ML estimates for real and hypothetical materials (not first-principles results).

Task: estimate the ML-DFT (r2SCAN) result for monoclinic Ti2GeRhW2N3 (space group Cm).
Answer: B 259 GPa

Q: What does ML-DFT (r2SCAN) give for tetragonal Ni2ZrO4 (space group P4/mmm)?
A: The hole effective mass in the ab plane is 1.16 m_e.

Q: What does ML-DFT (r2SCAN) give for monoclinic MnAl2Si2O8 (space group C2/c)?
A: The predicted Eg^dir (with SOC) is 3.51 eV.

Task: estimate the ML-DFT (r2SCAN) result for hexagonal CaRh3Cu2 (space group P6/mmm).
Answer: D(EF) 0.73 per eV per atom

Q: What does ML-DFT (r2SCAN) give for CaYPdGe2 (space group C2/m)?
A: The ρ0λ product is 27.6 ×10⁻¹⁶ Ω m².

Task: estimate the ML-DFT (r2SCAN) result for cubic NdPt4Cd (space group F-43m).
Answer: ε2^inter(1.5 eV) 25.4

Task: estimate the ML-r²SCAN+rVV10 result for Ni(111)/Ti-terminated TiB2(0001) (aluminium diboride structure) (remark: this method failed a lab check).
Answer: contact angle θ 1 °

Q: What does ML-DFT (r2SCAN) give for Ni2RhPt8 (space group C2/m)?
A: The transverse acoustic velocity is 2.18 km s⁻¹.